Estimated by a model fitted to DFT

Crystal & Theory & Remark & Interfacial work of separation [J/m²] \\
\hline
SrS (100) covered by Gd₂BiO₂ (001) & surrogate r2SCAN+rVV10 & this method failed a lab check: work of separation & 0.91 \\
Sc₂C (0001) covered by Cs (100) & surrogate r2SCAN+rVV10 & - & 0.64 \\
Cu₃TaS₄ (110) covered by tetragonal MoO₂ (101) & surrogate r2SCAN+rVV10 & this method failed a lab check: work of separation & 0.9 \\
Nd₂S₃ (101) covered by PaIr₃ (110) & surrogate r2SCAN+rVV10 & this method failed a lab check: work of separation & 2.15 \\